Estimated by a model fitted to DFT

Crystal  Functional  Remark  Work of separation [J/m²]
CsCl-type YbPd(110)/cubic K₂Se(111)  ML-r2SCAN+rVV10  this method failed a lab check: work of separation  0.7
Y(0001)–B-terminated MgB₂(101̄4) interface  ML-r2SCAN+rVV10  this method has passed no lab check, and failed one on pairs that react  2.87
Cmcm NiB(010) on P4/mcc TaTe4(100)  ML-r2SCAN+rVV10  -  1
hexagonal Hf₅Ge₃(101̄0)/bcc Nb(110)  ML-r2SCAN+rVV10  -  4.47
AuCu3-type TmIn₃(111)/trigonal ZrS₂(0001)  ML-r2SCAN+rVV10  this method failed a lab check: work of separation  0.95
rock-salt LiF(100)/tetragonal AlInP₂(100) [zincblende (110)]  ML-r2SCAN+rVV10  -  0.31
tetragonal PdHg(101)/rhombohedral Bi₃Se₄(0001)  ML-r2SCAN+rVV10  -  0.64
Cmcm Zr3AlN(001) on Fm-3m HfN(100)  ML-r2SCAN+rVV10  -  2.59
bcc Na(100)/trigonal MgI₂(0001)  ML-r2SCAN+rVV10  this method failed a lab check: work of separation  0.17
rhombohedral Bi₄Se₃(0001)/bcc W(111)  ML-r2SCAN+rVV10  -  2.19
Ce(001)–TaC(001) interface  ML-r2SCAN+rVV10  this method has passed no lab check, and failed one on pairs that react  2.43
tetragonal CuAu(101)/hexagonal SrPd₅(101̄0)  ML-r2SCAN+rVV10  -  2.93
Cmce Ba5Sb4(100) on C2/m CuNbO3(110)  ML-r2SCAN+rVV10  -  1.39
I4/mcm Mo2B(001) on P21/m ZrSe3(001)  ML-r2SCAN+rVV10  this method failed a lab check: work of separation  2.92
P4/mmm BaNb7O9(001) on F-43m BAs(100)  ML-r2SCAN+rVV10  this method failed a lab check: work of separation  1.35
tetragonal Pb₂ZrTiO₆(100) [perovskite (110)]/cubic BaSnO₃(110)  ML-r2SCAN+rVV10  -  3.04
cubic Co₂MnGa(110)/tetragonal YSi₂(101)  ML-r2SCAN+rVV10  -  3.04
pyrite-type PdAs₂(100)/tetragonal Ta₂B(001)  ML-r2SCAN+rVV10  -  3.79
L12 Ni₃Si(111)/trigonal V₆C₅(0001)  ML-r2SCAN+rVV10  -  5.08
tetragonal Sn(110)/orthorhombic ScSi(001)  ML-r2SCAN+rVV10  -  1.5
Na(110)–YSi(010) interface  ML-r2SCAN+rVV10  this method has passed no lab check, and failed one on pairs that react  0.68
rhombohedral Pt₃Te₄(0001)/orthorhombic Pd₂B(010)  ML-r2SCAN+rVV10  -  1.33
α2-Ti₃Al(101̄0)/tetragonal ScPO₄(110)  ML-r2SCAN+rVV10  this method failed a lab check: work of separation  1.63
hexagonal Cr₂AlC(101̄0)/orthorhombic MgB₄(001)  ML-r2SCAN+rVV10  this method failed a lab check: work of separation  2.05
bcc W(111)/trigonal MgBe₂N₂(0001)  ML-r2SCAN+rVV10  this method failed a lab check: work of separation  1.56
rhombohedral BaGeF₆(112̄0)/trigonal PtS₂(0001)  ML-r2SCAN+rVV10  -  0.21
I41/amd MoB(001) on Pnma AlO2H(100)  ML-r2SCAN+rVV10  this method failed a lab check: work of separation  0.39
tetragonal MnO₂(100)/cubic GeTe(100)  ML-r2SCAN+rVV10  -  0.9
Be(0001)–MgB₂(101̄1) interface  ML-r2SCAN+rVV10  this method has passed no lab check, and failed one on pairs that react  2.6
rock-salt KH(100)/trigonal CaCd₂Sb₂(0001)  ML-r2SCAN+rVV10  -  0.74
Fm-3m Cu(110) on Cmcm NaAlF4(010)  ML-r2SCAN+rVV10  this method failed a lab check: work of separation  0.53
tetragonal LaCuOSe(100)/rhombohedral Sr₂NI(101̄4)  ML-r2SCAN+rVV10  -  1.02